Estimates, from a fitted model

Columns: ML-estimated Debye temperature Θ_D [K]; ML-estimated heat conductivity [W/(m K)]; ML-estimated bulk modulus K [gigapascals]; ML-estimated Young modulus [GPa]; ML-estimated atomic volume [Å³]
NaCoGe: 287, 11.7, 44, 71, 17.8
CrAs2: 431, 6.4, 120, 195, 16.1
Zn3F16Ge3Se4Rb2O14 (No. 11): 275, 1.37, 29, 44.6, 14.7
CeNbIn0.03Ti0.97 (Im-3m): 188, 8.5, 69, 61, 23
Nd4.31CoMg0.69 (F-43m): 175, 0.71, 41, 44.6, 29
Ir2Rh15Se15: 270, 5.1, 140, 132, 17.0
GdRe2SiC: 319, 13.4, 190, 237, 15.5
Zr0.2Ta0.8: 232, 21.4, 170, 138, 19.1